Surrogate-model predictions

surrogate r²SCAN+rVV10 run on P63/mmc Co(0001) on I4/mmm TaNi2(112) finished: ideal work of separation (W_sep) = 4.19 J/m^2
surrogate r²SCAN+rVV10 run on P63/mmc Co(10-10) on I4/mmm Bi2O2Se(101) (remark: this method failed a lab check: work of separation) finished: ideal work of separation (W_sep) = 1.63 J/m^2
surrogate r²SCAN+rVV10 run on ThNiSn(110)/Ag2GeS3(100) interface finished: ideal work of separation (W_sep) = 1.96 J/m^2
surrogate r²SCAN+rVV10 run on CuAl2(110)/CaCd2Sb2(01-11) interface (remark: this method failed a lab check: work of separation) finished: ideal work of separation (W_sep) = 1.06 J/m^2
surrogate r²SCAN+rVV10 run on Ti8C5(0001)/Ag(111) interface finished: ideal work of separation (W_sep) = 3.33 J/m^2
surrogate r²SCAN+rVV10 run on Cu2SnTe3(010)/Nb2O5(100) interface (remark: this method failed a lab check: work of separation) finished: ideal work of separation (W_sep) = 0.27 J/m^2
surrogate r²SCAN+rVV10 run on YSe(100)/TiH2(101) interface finished: ideal work of separation (W_sep) = 0.98 J/m^2
surrogate r²SCAN+rVV10 run on IrGe(101)/Ni(100) interface finished: ideal work of separation (W_sep) = 3.91 J/m^2
surrogate r²SCAN+rVV10 run on Ni(001)/B-ended ReB2(0001) interface (remark: this method has passed no lab check, and failed one on pairs that react) finished: separation work = 4.51 J/m^2
surrogate r²SCAN+rVV10 run on Pm-3m NdZn(110) on Pm-3m FeNi3(110) finished: ideal work of separation (W_sep) = 3.66 J/m^2
surrogate r²SCAN+rVV10 run on Pnma FeB(210) on Cmcm TiSi2(010) finished: ideal work of separation (W_sep) = 3.61 J/m^2
surrogate r²SCAN+rVV10 run on ZrNi3(10-10)/Ti(0001) interface finished: ideal work of separation (W_sep) = 5.11 J/m^2
surrogate r²SCAN+rVV10 run on cubic TaN(100)/LuMg(111) interface finished: ideal work of separation (W_sep) = 2.47 J/m^2
surrogate r²SCAN+rVV10 run on Pm-3m YB6(110) on Pm-3m BaMoO3(100) finished: ideal work of separation (W_sep) = 2.73 J/m^2
surrogate r²SCAN+rVV10 run on Pd(100)/MoP(10-11) interface finished: ideal work of separation (W_sep) = 4 J/m^2
surrogate r²SCAN+rVV10 run on ZnGa2O4(100)/Pb2ZrTiO6(110) [perovskite (100)] interface finished: ideal work of separation (W_sep) = 2.24 J/m^2
surrogate r²SCAN+rVV10 run on Pd4S(001)/ThN(100) interface finished: ideal work of separation (W_sep) = 3.92 J/m^2
surrogate r²SCAN+rVV10 run on YP(100)/Fe(111) interface finished: ideal work of separation (W_sep) = 2.18 J/m^2
surrogate r²SCAN+rVV10 run on ZrC(100)/In(001) interface finished: ideal work of separation (W_sep) = 1.64 J/m^2
surrogate r²SCAN+rVV10 run on Ti2O(10-10)/YPtSb(100) interface (remark: this method failed a lab check: work of separation) finished: ideal work of separation (W_sep) = 3.19 J/m^2
surrogate r²SCAN+rVV10 run on NiAl(110)/PbBi2S4(001) interface (remark: this method failed a lab check: work of separation) finished: ideal work of separation (W_sep) = 1.46 J/m^2
surrogate r²SCAN+rVV10 run on CaTi2O4(010)/PrB6(111) interface finished: ideal work of separation (W_sep) = 1.78 J/m^2
surrogate r²SCAN+rVV10 run on PaAs2(001)/Zr3AlN(001) interface finished: ideal work of separation (W_sep) = 2.36 J/m^2
surrogate r²SCAN+rVV10 run on Ta(111)/TlSe(100) interface (remark: this method failed a lab check: work of separation) finished: ideal work of separation (W_sep) = 2.84 J/m^2
surrogate r²SCAN+rVV10 run on I-4 Ti3Ge(110) on Pm-3m FeNi3(110) finished: ideal work of separation (W_sep) = 4.42 J/m^2
surrogate r²SCAN+rVV10 run on BaAg2(011)/GeSe(100) interface (remark: this method failed a lab check: work of separation) finished: ideal work of separation (W_sep) = 0.84 J/m^2
surrogate r²SCAN+rVV10 run on PtGe2(110)/NaN3(01-12) interface (remark: this method failed a lab check: work of separation) finished: ideal work of separation (W_sep) = 0.32 J/m^2
surrogate r²SCAN+rVV10 run on Nb3B4(101)/PtSi(101) interface finished: ideal work of separation (W_sep) = 3.59 J/m^2
surrogate r²SCAN+rVV10 run on body-centered cubic W(100)/Ag2SiS3(001) interface (remark: this method failed a lab check: work of separation) finished: ideal work of separation (W_sep) = 2.43 J/m^2
surrogate r²SCAN+rVV10 run on TiAl(101)/PrB6(111) interface finished: ideal work of separation (W_sep) = 3.37 J/m^2
surrogate r²SCAN+rVV10 run on Ir(111)/SiS2(110) interface (remark: this method failed a lab check: work of separation) finished: ideal work of separation (W_sep) = 0.82 J/m^2
surrogate r²SCAN+rVV10 run on TiSi(210)/YSb(100) interface finished: ideal work of separation (W_sep) = 1.36 J/m^2